Neural-network predictions (not calculations):

| formula | symmetry | case | theory | remark | result |
|---|---|---|---|---|---|
| ordered Mg₀.₂₅Hg₀.₇₅Te | P4̄3m, no. 215 | lithium replacing magnesium (Li(Mg)), in the growth that favours it most | ML-r2SCAN+rVV10 with HSE06 band edges | further charges may be stable | E_form (E_F at midgap) 0.31 eV |
| RhSbP | P21/c | C on P's site, in the growth that favours it most | ML-r2SCAN with HSE06 band edges | further charges may be stable | E_form (E_F at midgap) 3.20 eV |
| Ho₂Si₂O₇ | C2/m, no. 12 | missing oxygen atom (v(O)), in the growth that favours it most | ML-r2SCAN with HSE06 band edges | further charges may be stable | E_form (E_F at midgap) 0.66 eV |
| SiMoO₄ | P2/c, no. 13 | oxygen self-interstitial (Oᵢ), in the growth that favours it most | ML-r2SCAN with HSE06 band edges | further charges may be stable | E_form (E_F at midgap) 3.76 eV |
| ordered Mg₀.₂₅Zn₀.₇₅O | Pmn2₁, no. 31 | fluorine replacing oxygen (F(O)), in the growth that favours it most | ML-r2SCAN with HSE06 band edges | further charges may be stable | E_form (E_F at midgap) -0.33 eV |
| LiBa₂ReN₄ | P2₁/m, no. 11 | missing nitrogen atom (v(N)), in the growth that favours it most | ML-r2SCAN with HSE06 band edges | further charges may be stable | E_form (E_F at midgap) -0.10 eV |
| Ba2CaS3 | P-3m1 | interstitial Ca, in the growth that favours it most | ML-r2SCAN+rVV10 with HSE06 band edges | further charges may be stable | E_form (E_F at midgap) -0.02 eV |
| Cd5Te4S | Imm2 | Cd vacancy, in the growth that favours it most | ML-r2SCAN+rVV10 with HSE06 band edges | further charges may be stable | E_form (E_F at midgap) 1.33 eV |
| CaV2O6 | C2/m | Li on Ca's site, in the growth that favours it most | ML-r2SCAN with HSE06 band edges | further charges may be stable | E_form (E_F at midgap) 1.02 eV |
| ordered GaSb₀.₇₅As₀.₂₅ | I4̄2m, no. 121 | zinc replacing gallium (Zn(Ga)), in the growth that favours it most | ML-r2SCAN+rVV10 with HSE06 band edges | further charges may be stable | E_form (E_F at midgap) -0.06 eV |
| KP5 | Pnma | Ba on K's site | an ML model of the study of a defect (r2SCAN+rVV10, against HSE06's band edges) | further charges may be stable | formation energy of the defect with the Fermi level at mid-gap, under growth conditions that favour it 0.60 eV |
| high-temperature monoclinic bismuth phosphate | - | terbium replacing bismuth (Tb(Bi)), in the growth that favours it most | ML-r2SCAN with HSE06 band edges | further charges may be stable | E_form (E_F at midgap) 0.43 eV |